# Properties predicted by machine learning (not simulated directly)

Compound	Symmetry	System	Functional	Remark	Result
cubic Zr<sub>3</sub>Ni<sub>3</sub>Sb<sub>4</sub>	I-43d	H<sub>i</sub>	ML-r2SCAN with HSE06 band edges	further charges may be stable	(+1/0) thermodynamic transition level above the valence band edge 0.76 eV
cubic molybdenum	Im-3m	isolated Au impurity	ML-DFT (r2SCAN)	-	E<sub>sol</sub> relative to the pure solute element 1.25 eV
Mg<sub>0.9375</sub>Cd<sub>0.0625</sub>S/AlP heterojunction on GaAs(001)	-	-	ML-HSE06 with spin–orbit coupling	this method failed a lab check	conduction band offset (second layer relative to the first layer) -0.56 eV
crystalline MoTiN<sub>2</sub>/a-HfO<sub>2</sub>	-	-	ML-DFT (r2SCAN)	a learned potential made the glass; this method failed a lab check	effective work function 3.83 eV